# Neural-network predictions

Ge1 O6 Tc2 (P-31m), Tc_i center, in the growth that favours it most by ML-r2SCAN with HSE06 band edges (remark: further charges may be stable) → formation energy with Fermi level in mid gap 4.86 eV
Ac4 Al2 Lu7 O24 Y3 (P2_1/m), S_i center by an ML model of the study of a defect (r2SCAN, against HSE06's band edges) (remark: further charges may be stable) → defect's formation energy in mid-gap, under the growth that favours it 3.02 eV